Wherever a method is named below, the value is a machine-learned estimate of what it would give, not a calculation or measurement. Some random noise has been added.

With the ML-predicted HSE06 functional, the defect binding energy (pair and separate parts all uncharged, positive means bound) for the V_W defect with Si substituting for Se as its nearest neighbour in bulk 2H-WSe2 works out to 1.31 eV.
Our ML-predicted HSE06 estimate of the binding energy (drop in energy from two distant neutral defects to one neutral pair) for an added H atom on top of the layer with the Pt-on-W substitution as its nearest neighbour in monolayer WSe2 is about 1.7 eV.
Applied to the nearest-neighbour pair of an interstitial Ru atom and Cl on the O sublattice in Cu2O (Pn-3m), ML-predicted HSE06 gives the association energy (energy released on pairing, with all species neutral) as 1.0 eV.
System: Hf at a site normally held by Zr with a vacancy on the Zr sublattice as its nearest neighbour in ZrSiO4 (I41/amd); functional: ML-predicted HSE06; neutral binding energy (referenced to the two isolated neutral defects, positive if pairing is favoured): -0.2 eV.
For a defect pair in rock-salt MgO with Sb occupying one Mg site next to the V_O defect, we find the ML-predicted HSE06 pair binding strength (energy by which the neutral pair lies below its separate neutral constituents) to be about 2.6 eV.
For one Si atom in place of a host Al atom and Bi substituting for N on neighbouring sites in AlN (P63mc), the pair binding energy (energy of the isolated neutral defects minus that of the neutral pair) expected from ML-predicted HSE06 is 0.6 eV.
For the neutral binding energy (referenced to the two isolated neutral defects, positive if pairing is favoured) for the 1NN complex of one Mg atom in place of a host Si atom with substitutional Sc on the Zr site in ZrSiO4, the ML-predicted HSE06 value is -0.3 eV.
Property: binding energy; system: the first-neighbour pair formed by the Zr interstitial and Ag occupying one Ge site in rutile GeO2 (remark: all defects neutral); ML-predicted HSE06 value: 6.1 eV.
With exchange and correlation described by ML-predicted HSE06, the defect binding energy (pair and separate parts all uncharged, positive means bound) for the 1NN complex of Si occupying one Be site with Ag at an interstitial site in wurtzite BeO is 0.56 eV.
In the case of GaN (P63mc) containing a single Nb atom replacing Ga and a vacancy on the Ga sublattice as nearest neighbours, the defect-pair binding energy (all species neutral, positive for attraction) from ML-predicted HSE06 is 4.02 eV.
